ML-r2SCAN+rVV10 gives K3SnCrCl8 [Pmn21] a transverse sound velocity of 1.83 km/s.
ML-r²SCAN predicts that In8O3N5 [R-3m] has a transverse sound velocity of 3.05 km/s.
ML-r²SCAN predicts that Hf5ZnIn4 [P4/mmm] has a transverse sound velocity of 2.26 km/s.
ML-r²SCAN predicts that Ca6Pd5Zn [Immm] has a transverse sound velocity of 2.18 km/s.
ML-r²SCAN predicts that SnSb3 [R-3m] has a transverse sound velocity of 1.70 km/s.
ML-r²SCAN gives Y3Rh2 [P4/mbm] a transverse sound velocity of 1.86 km/s.
ML-r²SCAN gives Zr3SnO8 [I-42m] a transverse sound velocity of 2.49 km/s.
ML-r2SCAN+U predicts that GaVF6 [R-3] has a transverse sound velocity of 3.28 km/s.